ML estimates

Calculations on a tetragonal NbP (001)/cubic CaTe (100) stack with ML-r2SCAN+rVV10 yield an interface dipole of 1.22 eV.
Calculations on a cubic Au (111)/tetragonal Sm2O2Te (101) stack with ML-r2SCAN+rVV10 yield an interface dipole of 2.34 eV.
With ML-r2SCAN+rVV10, we obtain for a cubic MgIn2S4 (100)/rhombohedral Al2O3 (01-12) stack an interface dipole of 1.14 eV.
Calculations on I4/mmm In(101) on P-3m1 Ge2As2Te5(0001) with ML-r2SCAN+rVV10 yield an interface dipole of -0.35 eV.
Calculations on a rhombohedral RbLuSe2 (10-14)/orthorhombic Sb2S3 (100) stack, coincidence cell 2 with ML-r2SCAN+rVV10 yield an interface dipole of -0.41 eV.
Calculations on an orthorhombic BaTiO3 (100)/cubic SnTe (111) stack with ML-r2SCAN+rVV10 yield an interface dipole of -0.34 eV.
Calculations on a cubic ScNiBi (110)/monoclinic InNbO4 (110) stack, coincidence cell 2 with ML-r2SCAN+rVV10 yield an interface dipole of -0.16 eV.
Calculations on a cubic K2Pt (110)/orthorhombic Ca2SnO4 (010) stack, coincidence cell 2 with ML-r2SCAN+rVV10 yield an interface dipole of -1.43 eV.
Calculations on a hexagonal GaS (0001)/rhombohedral BiI3 (01-12) stack with ML-r2SCAN+rVV10 yield an interface dipole of -0.04 eV.
Calculations on Fm-3m Li2Se(111) on Fm-3m HfO2(111) with ML-r2SCAN+rVV10 yield an interface dipole of -0.37 eV.
Calculations on a monoclinic Y2MoO6 (100)/tetragonal MgTa2O6 (101) stack, coincidence cell 2 with ML-r2SCAN+rVV10 yield an interface dipole of -0.56 eV.
With ML-r2SCAN+rVV10, we obtain for a rhombohedral RbSmSe2 (10-14)/cubic ZrOS (110) stack an interface dipole of -0.94 eV.
With ML-r2SCAN+rVV10, we obtain for a monoclinic Lu2Si2O7 (010)/tetragonal Bi2O2Se (101) stack an interface dipole of -0.22 eV.
Calculations on a hexagonal BN (0001)/trigonal Li2CeP2 (0001) stack with ML-r2SCAN+rVV10 yield an interface dipole of -0.30 eV.
Calculations on a tetragonal HfSiS (001)/tetragonal SrWO4 (001) stack with ML-r2SCAN+rVV10 yield an interface dipole of 0.59 eV.
With ML-r2SCAN+rVV10, we obtain for R-3m SrCN2(01-12) on Fm-3m YN(100) an interface dipole of -0.71 eV.
With ML-r2SCAN+rVV10, we obtain for a hexagonal BN (0001)/hexagonal BaAgP (10-10) stack an interface dipole of -0.47 eV.
Calculations on P-1 In4Sn3O12(001) on R-3c TeO3(10-11) with ML-r2SCAN+rVV10 yield an interface dipole of -1.75 eV.
With ML-r2SCAN+rVV10, we obtain for a tetragonal NiF2 (100)/orthorhombic Gd3NbO7 (111) stack an interface dipole of 1.40 eV.
Calculations on an orthorhombic KCuO2 (110)/rhombohedral Al2O3 (0001) stack with ML-r2SCAN+rVV10 yield an interface dipole of -2.40 eV.
Calculations on Pm-3m RbMnF3(100) on P-31m SrSb2O6(10-12) with ML-r2SCAN+rVV10 yield an interface dipole of -0.89 eV.
With ML-r2SCAN+rVV10, we obtain for a cubic RuSe2 (100)/rhombohedral InSe (0001) stack, coincidence cell 2 an interface dipole of 0.24 eV.
Calculations on an orthorhombic SiB3 (100)/cubic Bi12SiO20 (110) stack, coincidence cell 2 with ML-r2SCAN+rVV10 yield an interface dipole of 1.15 eV.
With ML-r2SCAN+rVV10, we obtain for an orthorhombic RuSb2 (110)/hexagonal MoTe2 (0001) stack an interface dipole of 0.05 eV.
With ML-r2SCAN+rVV10, we obtain for an orthorhombic ZrSi2 (010)/orthorhombic AlInN2 (100) [wurtzite (11-20)] stack an interface dipole of 0.14 eV.
With ML-r2SCAN+rVV10, we obtain for a rhombohedral GaBO3 (10-11)/cubic SrF2 (111) stack an interface dipole of 1.03 eV.
Calculations on P21/c Mg3P2O8(011) on Pnma LaYO3(001), fit 2 with ML-r2SCAN+rVV10 yield an interface dipole of 1.34 eV.
Calculations on a cubic Si (110)/tetragonal LuVO4 (100) stack with ML-r2SCAN+rVV10 yield an interface dipole of 0.26 eV.
With ML-r2SCAN+rVV10, we obtain for a cubic Mo3Ga (100)/tetragonal Ca4P2O (001) stack an interface dipole of 1.91 eV.
With ML-r2SCAN+rVV10, we obtain for Pa-3 PtP2(100) on P-4m2 CdZnTe2(100) [zincblende (110)] an interface dipole of 0.79 eV.
With ML-r2SCAN+rVV10, we obtain for a cubic ScF3 (100)/rhombohedral Al2O3 (0001) stack an interface dipole of 1.33 eV.
Calculations on a cubic AlAs (110)/cubic LiF (100) stack with ML-r2SCAN+rVV10 yield an interface dipole of 2.17 eV.